| compound | symmetry | method | cohesive energy (E_coh) [eV atom⁻¹] |
|---|---|---|---|
| Cu2CaSe2 | P-3m1 | ML-r2SCAN | 3.96 |